Surrogate-model predictions

ML-predicted HSE06 hybrid DFT run on m-HfO2, pair made of substitutional F on the O site and Co in an interstitial position (F_O–Co_i) finished: complex binding energy (positive means attraction) for neutral defects = 0.98 eV
surrogate HSE06 hybrid DFT run on m-ZrO2, pair made of substitutional S on the O site and H in an interstitial position (S_O–H_i) finished: complex binding energy (positive means attraction) for S_O× + H_i• → (S_O-H_i)• = 0.31 eV
estimated HSE06 hybrid DFT run on 2H-MoS2 (P63/mmc), pair made of substitutional P on the S site and vanadium in an interstitial position finished: complex binding energy (positive means attraction) for Fermi energy at mid-gap = 1.1 eV
ML-predicted HSE06 hybrid DFT run on wurtzite GaN (P63mc), pair made of substitutional Sr on the Ga site and a N vacancy (Sr_Ga–V_N) finished: complex binding energy (positive means attraction) for neutral defects = 4.13 eV
surrogate HSE06 hybrid DFT run on Si-I, pair made of substitutional Ag and substitutional Pt (Ag_Si–Pt_Si) finished: complex binding energy (positive means attraction) for Ag_Si′ + Pt_Si× → (Ag_Si-Pt_Si)′ = 1.72 eV